ML-HSE06 + spin-orbit coupling gives MgS/MgS0.875Se0.125 on GaAs(110) (remark: this method failed a lab check) a barrier height for holes going from MgS to MgS0.875Se0.125 of -0.26 eV. ML-HSE06 + spin-orbit coupling predicts that Sn/Cd0.6875Zn0.3125S, strained to Si0.25Ge0.75 (001) (remark: this method failed a lab check) has a barrier height for holes going from Sn to Zn0.3125Cd0.6875S of 1.99 eV. ML-HSE06 + spin-orbit coupling gives Zn0.1875Cd0.5625Mg0.25S0.9375Te0.0625/InP0.9375As0.0625, strained to GaSb (110) (remark: this method failed a lab check) a barrier height for holes going from Zn0.1875Cd0.5625Mg0.25S0.9375Te0.0625 to InAs0.0625P0.9375 of -0.73 eV. ML-HSE06 + spin-orbit coupling predicts that GaAs/Si0.8125Ge0.1875 on Si(001) (remark: this method failed a lab check) has a barrier height for holes going from GaAs to Si0.8125Ge0.1875 of 0.32 eV. ML-HSE06 + spin-orbit coupling predicts that Al0.8125Ga0.1875As0.0625Sb0.9375/InAs on InP(110) (remark: this method failed a lab check) has a barrier height for holes going from Al0.8125Ga0.1875As0.0625Sb0.9375 to InAs of 0.35 eV. ML-HSE06 + spin-orbit coupling gives Hg0.6875Zn0.3125S/Hg0.25Zn0.5Cd0.25S on InP(001) (remark: this method failed a lab check) a barrier height for holes going from Hg0.6875Zn0.3125S to Hg0.25Zn0.5Cd0.25S of 0.18 eV. ML-HSE06 + spin-orbit coupling gives Ga0.25In0.75As/InP0.3125As0.6875, strained to In0.41Al0.59As (110) (remark: this method failed a lab check) a barrier height for holes going from In0.75Ga0.25As to InAs0.6875P0.3125 of 0.07 eV. ML-HSE06 + spin-orbit coupling gives In0.25Ga0.75As0.75P0.25/In0.1875Al0.25Ga0.5625As0.9375Sb0.0625, strained to MgS (110) (remark: this method failed a lab check) a barrier height for holes going from In0.25Ga0.75As0.75P0.25 to In0.1875Al0.25Ga0.5625As0.9375Sb0.0625 of -0.11 eV.